Neural-network predictions for known or invented materials (not first-principles results)

Zn3Rh2Ba [P6/mmm] was studied in ML-DFT-r2SCAN, where its intraband plasma frequency equals 3.46 eV.
Tl in Cu at 400 K was studied in ML-DFT-r2SCAN, where its GB segregation free energy equals -0.77 eV.
Within ML-r2SCAN+rVV10, Pd3Rb2Se4 [Fmmm] (evaluated at temperature T = 300 K) is found to have a kL (no isotope scattering) of 1.42 W m⁻¹ K⁻¹.
Within ML-r2SCAN with HSE06 band edges, Ti3Pt5 on top of SiGe(110) (remark: this method failed a lab check) is found to have a Schottky barrier Φn of 0.73 eV.